Rough figures, taken from calculations and perturbed at random

With approximate r2SCAN, we obtain for copper interstitial migration in bixbyite scandium oxide (+2 charge state, unpaired electrons: 1) a migration barrier (in all three dimensions) of 0.34 eV.

Calculations on B on C's site next to B on C's site in C [Fd-3m] with approximate HSE06 yield a transition level above valence band (0/-1) of 1.54 eV.

With approximate HSE06, we obtain for the lanthanum-strontium pair (La_Hf–Sr_Hf) in HZO [Pc] (long-range-ordered alloy) (remark: the host may rearrange around La_Hf–Sr_Hf(+1)) a transition level above valence band (+1/0) of 0.38 eV.

Calculations on the fluorine-scandium pair (F_C–Sc_Si) in 4H-silicon carbide with approximate HSE06 yield a binding energy (positive if they attract) (F_C(0) + Sc_Si(-1) → F_C–Sc_Si(-1)) of 2.18 eV.

With approximate HSE06, we obtain for the gallium-sodium pair (Ga_Si–Na_i) in silicon a binding energy (positive if they attract) (Ga_Si(-1) + Na_i(+1) → Ga_Si–Na_i(0)) of 0.48 eV.

With approximate HSE06, we obtain for the phosphorus-vacancy pair (P_Se–V_W) in 2H-tungsten diselenide [P63/mmc] (remark: P_Se–v_W(0) can rearrange into a lower defect; P_Se–v_W can rearrange into a lower defect) a binding energy (positive if they attract) (P_Se(0) + v_W(0) → P_Se–v_W(0)) of 0.63 eV.

With approximate HSE06, we obtain for the silicon-hydrogen pair (Si_Zr–H_i) in baddeleyite (zirconia) a binding energy (positive if they attract) (Fermi level at the host's own trapped hole's level) of 0.15 eV.

Calculations on the carbon-vacancy pair (C_O–V_O) in hafnium oxide [Pca21] with approximate HSE06 yield a binding energy (positive if they attract) (C_O(-2) + v_O(0) → C_O–v_O(-2)) of 0.45 eV.

With approximate HSE06, we obtain for F on O's site next to Mg on Ti's site in rutile TiO2 [P42/mnm] (remark: sensitive to the host's soft mode; the host may rearrange around F_O–Mg_Ti(+1)) a transition level above valence band (+1/-1) of 0.36 eV.

Calculations on the calcium-chlorine pair (Ca_Al–Cl_O) in α-alumina [R-3c] with approximate HSE06 yield a transition level above valence band (+1/0) of 1.43 eV.

Calculations on the boron-boron pair (B_Be–B_Be) in bromellite (beryllium oxide) with approximate HSE06 (remark: the host may rearrange around B_Be–B_Be(-4); B_Be–B_Be(-4) may not be converged; B_Be–B_Be(-6) has rearranged away from the named sites; some electrons of B_Be–B_Be(-6) may be the host's own; B_Be–B_Be(-6) may not be converged) yield a transition level above valence band (-4/-6) of 8.95 eV.

Calculations on the lithium-silicon pair (Li_Al–Si_Al) in aluminum nitride with approximate HSE06 yield a transition level below conduction band (0/-1) of 4.7 eV.